{"compound": "amorphous Si60Sc40 oxynitride with 9% N", "method": "an ML model of a learned potential", "density [g/cm³]": 2.87}
{"compound": "AlGaAs (Al fraction 0.0625)/AlGaAs (Al fraction 0.375) heterostructure, coherently strained to (110)-oriented Ge0.90625Sn0.09375", "method": "ML-HSE06+SOC", "remark": "this method failed a lab check", "electron barrier from the first layer into the second [eV]": 0.30}
{"compound": "Cs2LiMnF6", "space_group": "C2/m", "method": "ML-r2SCAN+U and HSE06", "static dielectric constant": 7.4}
{"compound": "non-crystalline As–S (13 at.% As and 87 at.% S)", "method": "ML-r2SCAN+D3", "remark": "a learned potential made the glass", "formation energy [eV/atom]": 0.02}